Estimated by a model fitted to DFT

calcium fluoride (CaF₂) (space group No. 225), complex formed by Mo incorporated on the Ca sublattice and Y incorporated on the Ca sublattice by surrogate DFT-HSE06 -> binding energy E_b (Mo_Ca (q = -1) + Y_Ca (q = 0) ⇌ (Mo_Ca–Y_Ca) (q = -1), > 0 is attractive) 1.06 eV